GdNiZn [P-62m] by ML-DFT-r2SCAN -> predicted bandgap 0.00 eV
C2FeK2N2 [P42/mnm] by ML-r2SCAN+rVV10 -> predicted bandgap 1.03 eV
Ho3RhO6 (holmium rhodium oxide) [R-3] by ML-r2SCANh (remark: 4f levels left out) -> predicted bandgap 3.19 eV
Ca2O5Te [C2/c] by ML-DFT-r2SCAN -> predicted bandgap 3.28 eV
PtS6Sb2SeTa9 [I-4m2] by ML-DFT-r2SCAN -> predicted bandgap 0.00 eV
Bi2Mg9Te6 [I213] by ML-rev-vdW-DF2 -> predicted bandgap 1.35 eV
ErNaSe2 (erbium sodium selenide) [I41md] by ML-DFT-r2SCAN (remark: 4f levels left out) -> predicted bandgap 2.19 eV
Cu9Al9Re8Tc6 [Fm-3m] by ML-DFT-PBEsol -> predicted bandgap 0.00 eV
Mg3NiNb2O9 (magnesium nickel niobium oxide) [I41md] by ML-DFT-r2SCAN -> predicted bandgap 1.96 eV
intermetallic Y4AgGa3 [Imma] by ML-DFT-r2SCAN -> predicted bandgap 0.00 eV
Sb3Cu2Zn [P4/mmm] by ML-DFT-r2SCAN -> predicted bandgap 0.00 eV
LaScTi4P2 (lanthanum scandium titanium phosphide) [P21/c] by ML-DFT-r2SCAN -> predicted bandgap 0.00 eV
SrK2Cl4 (strontium potassium chloride) [C2/m] by ML-r2SCAN+rVV10 -> predicted bandgap 5.63 eV
B5CaCoO10 [P21/c] by ML-r2SCAN+U -> predicted bandgap 2.18 eV
AlK2SbTe4 [R-3m] by ML-r2SCAN+rVV10 -> predicted bandgap 0.98 eV
intermetallic Sc3CuGa5 [P-62m] by ML-DFT-r2SCAN -> predicted bandgap 0.00 eV